Surrogate-model predictions

- R-3m GaGeTe(0001) on Immm CsS(010): ML-estimated r2SCAN+rVV10 work of separation 0.2 J/m²